Estimates, from a fitted model

# ML-estimated band gap [eV]; ML-estimated polycrystalline bulk modulus [GPa]
Sr₂ZnO₂Br₂ is 3.55 49.9
MoSeCl₄ is 1.89 12.7
Na₂PbS₄Ge is 2.38 33.5
K₁.₉Cs₀.₁TeBr₆ is 2.06 15.5
TlBrO₂ (P4₂/ncm, No. 138) is 2.54 43.3
Cs₂RuI₆ (P4/mnc, No. 128) is 1.06 11.8
Rh₂Se₃ is 0.53 119
Ga₀.₂TePb₀.₈ is 0.41 36.8
In₁.₇₂As₀.₂₆S₂.₉₇Sb₀.₀₃ is 2.19 42.5
YSi₃N₅ is 4.64 172
Ba₃Ge₀.₁₅Si₀.₈₅O is 0.54 42.6
Hg4BeGaAlS8 is 2.18 53
Ti₀.₀₃Hf₀.₉₇Te₂O₈ is 3.42 129
Cs₂Te₀.₇₅Se₀.₂₅ is 3.17 11.4
YMgGaO₄ is 5.21 153
Nd₃Ir₂O₉ is 0.22 162
AgIn₂Se₃Br₀.₄Cl₀.₆ is 1.73 29.4
K₆La₄Bi₅ is 0.14 26.5
Eu₃Ag₂Si₂Se₈ is 2.17 42.1
LiCaZr3AlCl18 is 4.51 16.6
NaGdBr4 is 4.95 19.3
CdS1.9O0.1 is 2.33 67
Ir₀.₅₅₁Ga₀.₀₂₉Rh₀.₃₆Se₂ is 0.65 115
Bi₀.₆Sm₀.₄VO₄ is 2.59 102
KGeAs (P6₃mc, No. 186) is 0.87 36.0
Cs₂AgBiBr₅.₉I₀.₁ is 2.16 23.6
Y₀.₅₅Al₀.₄₅N is 3.43 150
Sr₃Ge₆O₁₂N₂ is 4.37 81
LaScGe₃O₉ is 5.29 127
RbTi₂SiH₃O₈ (Cccm, No. 66) is 3.68 59
H₈AuC₂S₂O₄I (C2/c, No. 15) is 2.76 11.9
Ti0.85V0.15SiRu2 is 0.19 256